Surrogate-model predictions

| Compound | Theory | Remark | Work of separation [J/m²] |
|---|---|---|---|
| Pm-3m BaNbO3(110) grown on Pnma CaZrO3(100) | estimated r2SCAN+rVV10 | this method failed a lab check: work of separation | 2.97 |
| V(110)/Na2O(111) | estimated r2SCAN+rVV10 | this method failed a lab check: a work of adhesion's change between two substrates | 0.45 |
| Pbcn BiVO4(010) grown on P63mc GaN(11-20) | estimated r2SCAN+rVV10 | - | 1.49 |
| Fm-3m RbH(110) grown on I4/mmm Na3PaF8(110) | estimated r2SCAN+rVV10 | - | 0.67 |
| Pnma Ni3B(010) on F-43m SiC(110) | estimated r2SCAN+rVV10 | this method failed a lab check: work of separation | 4.51 |
| Fm-3m Ca(111) on P63/mmc V2AlC(10-10) | estimated r2SCAN+rVV10 | - | 1.77 |